Estimates, from a fitted model

Columns: ML-estimated band gap energy [eV]; ML-estimated Debye temperature θ_D [K]; ML-estimated highest optical mode frequency [cm⁻¹]
Rb8Na3Ce3Ge2Cl24, 3.12 196 288
Dy2CoRhW3O12, 1.74 349 868
InAs0.9887N0.0113, 0.34 244 265
Tl2Tb3CuSe6, 1.34 191 190
Sr3Mn2MoO9, 1.03 458 743
Pnma SnCl1.97Br0.03, 3.87 169 260
KGd0.75Tb0.25S2, 3.66 276 276
FeAsS2O, 1.45 259 665
RbCdSi0.6C0.4O3F, 5.02 322 1352
KO5TiV, 2.42 464 982
MgSi0.9Sn0.1O3, 6.92 755 1028
Co2MgGeS4, 1.03 366 391
Sc2Se3, 1.52 297 284
Zr3O3N2, 3.14 546 715
Ca3Sc2Cl2O5, 5.54 456 668
KRb2BiCl6, 3.28 160 261
CuGa0.78In0.22S2, 2.15 326 374
CuAl0.1In0.9Se2, 1.11 226 299
KH3C4N4, 6.47 186 3452
Cs0.576Cu1.344O0.96N0.12, 2.15 174 822
HoCr0.4Fe0.6O3, 1.89 472 677
KNbC2O7, 4.01 333 1529
Te0.8Se0.2O2, 3.52 243 814
CsNaZrO3, 4.81 326 705